# Surrogate-model predictions for materials that may not exist (not first-principles results)

Calculations on Ta(110) on NiGe(210) (MnP structure) with ML-r2SCAN+rVV10 (remark: this method failed a lab check) yield a W_sep of 3.7 J/m2.
With ML-HSE, we obtain for C7H15F6N2O2P in P21 a predicted bandgap energy of 6.8 eV.
With ML-r2SCAN+rVV10, we obtain for amorphous Ba-Ta-O (cation ratio Ba:Ta = 72:28) (remark: a learned potential made the glass) a modulus of elasticity of 45 GPa.
Calculations on the Ti(0001)–Al-terminated AlB2(0001) interface with ML-r2SCAN+rVV10 (remark: this method failed a lab check) yield a W_sep of 4.8 J/m2.
With ML-r2SCAN+rVV10 with HSE06 band edges, we obtain for a Gd3NbO7(100) (Cmcm)/CuInS2(101) (I-42d) junction (remark: 4f levels left out) a ΔEv (Gd3NbO7 relative to CuInS2) of -2.4 eV.
Calculations on amorphous Mg-doped Al2O3 (13 cation % Mg) with ML-r2SCAN+rVV10 (remark: a learned potential made the glass) yield a gravimetric density of 3.1 g/cm^3.
Calculations on Im-3m Na(100) on P63/mmc Ti2AlN(0001) with ML-r2SCAN+rVV10 (remark: this method failed a lab check) yield a W_sep of 1.3 J/m2.
Calculations on Li3P11 in Cm (temperature: 300) with ML-r²SCAN yield an isotopically pure average lattice thermal conductivity at room temperature (r2SCAN, BTE) of 1.7 W/(m K).